Estimated by a model fitted to DFT

Formula & Symmetry & System & Method & Result \\
\hline
monoclinic HfO2 & - & V_Hf-Cr_i complex & ML-estimated HSE06 & reaction energy gain for v_Hf(-4) + Cr_i(0) → v_Hf–Cr_i(-4) 1.79 eV \\
4H-SiC & P63mc & C interstitial paired with a K interstitial & ML-estimated HSE06 & fixed-charge binding energy (q = 0) 1.4 eV \\